Machine-learning estimates, not calculations

{"formula": "monoclinic HfO2", "case": "nearest-neighbor pair of an extra, interstitial chromium atom and copper substituting for hafnium", "xc": "surrogate HSE06", "defect-pair binding energy for Cu_Hf(-1) + Cr_i(+3) → Cu_Hf–Cr_i(+2) [eV]": 2.53}
{"formula": "alpha-Al2O3", "sg": "R-3c", "case": "copper atom at an interstitial site next to interstitial nickel", "xc": "ML-predicted HSE06", "binding energy (positive if they attract) (between neutral defects) [eV]": 1.17}
{"formula": "3C-SiC", "case": "Be_Si substitution next to S replacing a C atom", "xc": "ML-estimated HSE06", "binding energy (positive if they attract) (between neutral defects) [eV]": 5.94}
{"formula": "bixbyite In2O3", "case": "Fe on In's site next to a vacancy of O", "xc": "surrogate HSE06", "remark": "shallow levels aren't counted", "transition level above valence band (+2/+1) [eV]": 1.33}
{"formula": "diamond cubic Si", "sg": "Fd-3m", "case": "interstitial Mn next to interstitial vanadium (V, which isn't a vacancy)", "xc": "ML-HSE06", "remark": "shallow levels aren't counted", "ε(+/0) − E_v [eV]": 0.79}
{"formula": "GaP", "case": "mobile interstitial Re with charge 0, zinc-blende", "xc": "ML-HSE06", "diffusion barrier [eV]": 1.11}
{"formula": "crystalline InGaZnO4, with Ga and Zn ordered in rows", "case": "F at an O site paired with a Ti atom occupying a Zn site", "xc": "ML-estimated HSE06", "stabilization energy of the pair in F_O(+1) + Ti_Zn(+2) → F_O–Ti_Zn(+3) [eV]": -0.77}
{"formula": "molybdenite (MoS2)", "sg": "P63/mmc", "case": "complex of Sn on the Mo sublattice and one Sn atom in place of a host Mo atom at nearest-neighbour separation", "xc": "surrogate HSE06", "binding energy with the Fermi level at mid-gap [eV]": -0.13}
{"formula": "β-Ga2O3", "case": "Li interstitial as a nearest neighbour of one Li atom in an interstitial position", "xc": "ML-estimated HSE06", "binding energy for all-neutral constituents [eV]": -0.19}
{"formula": "α-SnO", "sg": "P4/nmm", "case": "nearest-neighbour pair of B substituting for Sn and substitutional Mg on the Sn site", "xc": "ML-HSE06", "remark": "shallow levels aren't counted", "+1/-1 thermodynamic level (from VBM) [eV]": 0.26}
{"formula": "ZnS", "sg": "F-43m", "case": "Pd_int(+1), zinc-blende", "xc": "ML-estimated HSE06", "activation energy for migration [eV]": 0.36}
{"formula": "rock-salt MgO", "case": "Na_Mg substitution beside germanium replacing a magnesium atom", "xc": "surrogate HSE06", "remark": "shallow levels aren't counted", "transition level above valence band (+1/-1) [eV]": 4.68}
{"formula": "Sc2O3", "sg": "Ia-3", "case": "Cl hopping via vacancies, bixbyite, on O's site, paired with a vacancy of O, charge +3", "xc": "surrogate HSE06", "migration enthalpy [eV]": 1.81}
{"formula": "tetragonal SrTiO3", "case": "nearest-neighbor pair of N in place of one O atom and B on the Ti site", "xc": "ML-estimated HSE06", "neutral complex dissociation energy [eV]": 1.64}
{"formula": "HfZrO4", "sg": "Pc", "case": "Ge occupying one Hf site directly beside an extra O atom between lattice sites, an ordered alloy", "xc": "ML-estimated HSE06", "binding energy (positive if they attract) (Ge_Hf(0) + O_i(-2) → Ge_Hf–O_i(-2)) [eV]": 0.52}
{"formula": "ZrO2", "case": "0 state of interstitial Zn atoms, monoclinic", "xc": "ML-estimated r2SCAN", "rate-limiting migration barrier [eV]": 2.14}